Compound; Symmetry; Case; Functional; Remark; Result
rhombohedral IrF3 (01-12)/trigonal Pr2O3 (0001) junction; -; -; ML-r²SCAN+rVV10 with HSE06 band edges; 4f levels left out; valence offset (film less substrate) 0.78 eV
Hf2FePdSb2; P21/c, no. 14; -; ML-r2SCAN; -; shear modulus 62 GPa
ZrTiO3; P-1, no. 2; -; ML-r²SCAN+U+rVV10; -; energy of formation -3.30 eV per atom
PbMg7Ni16O32; C2; -; ML-r²SCAN+U; -; energy of formation -1.49 eV per atom
cubic PbSe (100)/PbFCl-type LaSF (001) junction; -; -; ML-r²SCAN+rVV10 with HSE06 band edges; -; valence offset (film less substrate) 2.06 eV
Ti3Ta2C4; C2/m; -; ML-r2SCAN; -; energy of formation -0.89 eV per atom
AmS2O9; P-1, no. 2; temperature: 300 K; ML-r²SCAN+rVV10; -; isotopically pure lattice thermal conductivity 1.24 W/(m K)
SrSnS3O3; Pnma; interstitial H; an ML model of the study of a defect (r²SCAN, against HSE06's band edges); further charges may be stable; defect's formation energy in mid-gap, under the growth that favours it 1.16 eV
Zr2InSb; Fm-3m, no. 225; paired In-on-Zr and Zr-on-In antisites, charge: 0; ML-r2SCAN; -; energy to exchange two nearby atoms 1.60 eV
a-S-Te-Ge (30 at.% Te and 10 at.% Ge, balance S); -; -; ML-r²SCAN+rVV10; a learned potential made the glass; density 3.63 g/cm³
YAs2(0001); P31m, no. 157; -; ML-r2SCAN; -; work function 5.24 eV
NaZnSiO3(OH); P21; (110) surface; ML-r²SCAN+D4; -; ionization potential 6.08 eV